Machine-learning estimates, not calculations

Formula; Functional; Remark; W_sep [J/m^2]
AlB2-type YSi2 (11-20)/ScPt3 (110) stack; estimated r2SCAN+rVV10; -; 3.75
R-3m CaCN2(01-12) on P-3m1 Rb2PtC2(11-20); estimated r2SCAN+rVV10; -; 0.54
Be (0001) deposited on TiO2 (101) (rutile type); estimated r2SCAN+rVV10; this method failed a lab check: a work of adhesion's change between two substrates; 1.67
TaSi2 (0001)/AgLaOS (102) stack; estimated r2SCAN+rVV10; this method failed a lab check: work of separation; 1.63
Ca2Si (011)/Cu2GeS3 (010) stack; estimated r2SCAN+rVV10; -; 1.73
Pt2Si (101)/PtGe2 (110) stack; estimated r2SCAN+rVV10; -; 1.96
P6/mmm ScB2(0001) on R-3m NaHF2(01-12); estimated r2SCAN+rVV10; this method failed a lab check: work of separation; 1.36
Al (111) deposited on Al-terminated 312 MAX-type Ti3AlC2 (0001); estimated r2SCAN+rVV10; this method has passed no lab check, and failed one on pairs that react; 2.15
I4/mcm Hf2Si(101) on P4/mmm BaNb4O6(100); estimated r2SCAN+rVV10; -; 3.02
LaMg3 (100)/Pd2Si (10-10) stack; estimated r2SCAN+rVV10; -; 2.96
Cmcm ZrTe5(010) on P-3m1 Nd2O2Se(0001); estimated r2SCAN+rVV10; this method failed a lab check: work of separation; 0.4
HfS3 (001)/cubic BN (110) stack; estimated r2SCAN+rVV10; -; 0.45
MnIr (101)/Pt2Si (101) stack; estimated r2SCAN+rVV10; -; 3.26
P42/mmc PtS(001) on F-43m BAs(100); estimated r2SCAN+rVV10; -; 1.38
Nd2O3 (01-11)/CaGe2O5 (100) stack; estimated r2SCAN+rVV10; -; 1.4
P4/mmm NbRu(101) on P-3m1 La2O3(01-11); estimated r2SCAN+rVV10; this method failed a lab check: work of separation; 1.85